Formula & Symmetry & Method & Estimated band gap [eV] \\
\hline
GeInAl3As4Te & R3m, No. 160 & ML-HSE06 & 0.9 \\
ordered In1.5Al0.5F3 & Fm-3m, No. 225 & ML-HSE06 & 3.0 \\